Output of a DFT surrogate for real and hypothetical materials (not calculations).

- GeSi8C9 in Imm2, Ba on the C site: ML-r2SCAN with HSE06 band edges (remark: further charges may be stable) ε(0/-) − Ev 2.06 eV
- Gd2W2O9 in P31c, Gd on W's site: ML-r2SCAN with HSE06 band edges (remark: further charges may be stable) ε(0/-) − Ev 1.52 eV
- ordered Mg0.25Zn0.75O in Cm, C on the O site: ML-HSE (remark: further charges may be stable) ε(0/-) − Ev 2.49 eV
- BaYAgSe3 in Cmcm, Ag-site vacancy: ML-HSE (remark: further charges may be stable) ε(0/-) − Ev 0.03 eV
- BaCO3 in Pnma, Cl on the O site: ML-r2SCAN with HSE06 band edges (remark: further charges may be stable) ε(0/-) − Ev 3.68 eV
- KW2O5(AsO4) in P212121, As-site vacancy: ML-r2SCAN with HSE06 band edges (remark: further charges may be stable) ε(0/-) − Ev 1.72 eV
- LaInTe3 in Cmc21, Co on the La site: ML-r2SCAN+rVV10 with HSE06 band edges (remark: further charges may be stable) ε(0/-) − Ev 0.29 eV
- RbCu2PaS4 in C2/m, Rb-site vacancy: ML-HSE (remark: further charges may be stable) ε(0/-) − Ev 0.06 eV